A fitted model's guesses for materials that may not exist (not first-principles results).

Pd3Ag6Ga18Al5Mg4 (C2/m) by ML-DFT-r2SCAN -> resistivity–mean free path product along the worst axis 29.0 ×10⁻¹⁶ Ω m²
In4IrNiTi2 (I4mm) by ML-DFT-r2SCAN -> resistivity–mean free path product along the worst axis 54 ×10⁻¹⁶ Ω m²
SnRhIn (P-62m) by ML-DFT-r2SCAN -> resistivity–mean free path product along the worst axis 20.1 ×10⁻¹⁶ Ω m²
AgCu2Al4TmSr2 (Pmmm) by ML-DFT-r2SCAN -> resistivity–mean free path product along the worst axis 30.6 ×10⁻¹⁶ Ω m²
Zn4Pt2Ba3 (C2/m) by ML-DFT-r2SCAN -> resistivity–mean free path product along the worst axis 28.2 ×10⁻¹⁶ Ω m²
Pt3V (I4/mmm) by ML-DFT-r2SCAN -> resistivity–mean free path product along the worst axis 18.0 ×10⁻¹⁶ Ω m²
IrNi3Ca2As4 (P-4m2) by ML-DFT-r2SCAN -> resistivity–mean free path product along the worst axis 31.0 ×10⁻¹⁶ Ω m²
Be3Ni2B (R-3m) by ML-DFT-r2SCAN -> resistivity–mean free path product along the worst axis 12.3 ×10⁻¹⁶ Ω m²
N6FeGa2 (P-62m) by ML-DFT-r2SCAN -> resistivity–mean free path product along the worst axis 112 ×10⁻¹⁶ Ω m²
Rh5TaBa6 (Cmmm) by ML-DFT-r2SCAN -> resistivity–mean free path product along the worst axis 51 ×10⁻¹⁶ Ω m²
WTa4Hf (C2/m) by ML-DFT-r2SCAN -> resistivity–mean free path product along the worst axis 8.7 ×10⁻¹⁶ Ω m²
TiMg2Rh5Sr2 (P4/mbm) by ML-DFT-r2SCAN -> resistivity–mean free path product along the worst axis 24.6 ×10⁻¹⁶ Ω m²
Au3Mg2Sb (P6/m) by ML-DFT-r2SCAN -> resistivity–mean free path product along the worst axis 21.3 ×10⁻¹⁶ Ω m²
Ti6InSb2 (P-62m) by ML-DFT-r2SCAN -> resistivity–mean free path product along the worst axis 74 ×10⁻¹⁶ Ω m²
BiInMg2Y6La14 (Amm2) by ML-DFT-r2SCAN -> resistivity–mean free path product along the worst axis 52 ×10⁻¹⁶ Ω m²
In5Al5Sc2Y2 (P-62m) by ML-DFT-r2SCAN -> resistivity–mean free path product along the worst axis 27.8 ×10⁻¹⁶ Ω m²
Pd5Pt (P4/mmm) by ML-DFT-r2SCAN -> resistivity–mean free path product along the worst axis 7.2 ×10⁻¹⁶ Ω m²
V5NbC4 (C2/m) by ML-DFT-r2SCAN -> resistivity–mean free path product along the worst axis 24.4 ×10⁻¹⁶ Ω m²
FeZr7Sb3P2 (Cm) by ML-DFT-r2SCAN -> resistivity–mean free path product along the worst axis 68 ×10⁻¹⁶ Ω m²
Sr2Si6GeAs (C2/m) by ML-DFT-r2SCAN -> resistivity–mean free path product along the worst axis 110 ×10⁻¹⁶ Ω m²
CuPd6Ca2As (C2/m) by ML-DFT-r2SCAN -> resistivity–mean free path product along the worst axis 30.3 ×10⁻¹⁶ Ω m²
La3PdZn3Ge2 (P-62m) by ML-DFT-r2SCAN -> resistivity–mean free path product along the worst axis 35.4 ×10⁻¹⁶ Ω m²
La2NiAu3Cu4 (P-4m2) by ML-DFT-r2SCAN -> resistivity–mean free path product along the worst axis 24.9 ×10⁻¹⁶ Ω m²
Hg3Ho (P63/mmc) by ML-DFT-r2SCAN -> resistivity–mean free path product along the worst axis 14.8 ×10⁻¹⁶ Ω m²
AlNi6Sb (P4/mmm) by ML-DFT-r2SCAN -> resistivity–mean free path product along the worst axis 33.7 ×10⁻¹⁶ Ω m²
Zn2PtAl6 (Ama2) by ML-DFT-r2SCAN -> resistivity–mean free path product along the worst axis 19.3 ×10⁻¹⁶ Ω m²
Ag3SnY4 (P4/mmm) by ML-DFT-r2SCAN -> resistivity–mean free path product along the worst axis 22.7 ×10⁻¹⁶ Ω m²
La10Ge3Sb2C (Cmc21) by ML-DFT-r2SCAN -> resistivity–mean free path product along the worst axis 69 ×10⁻¹⁶ Ω m²
CuIn6Mg11Sr6 (P3) by ML-DFT-r2SCAN -> resistivity–mean free path product along the worst axis 42.1 ×10⁻¹⁶ Ω m²
Pd2YCaGe4 (Amm2) by ML-DFT-r2SCAN -> resistivity–mean free path product along the worst axis 30.7 ×10⁻¹⁶ Ω m²
PbAgBa (P63/mmc) by ML-DFT-r2SCAN -> resistivity–mean free path product along the worst axis 65 ×10⁻¹⁶ Ω m²
HfTaW6 (P-6m2) by ML-DFT-r2SCAN -> resistivity–mean free path product along the worst axis 10.8 ×10⁻¹⁶ Ω m²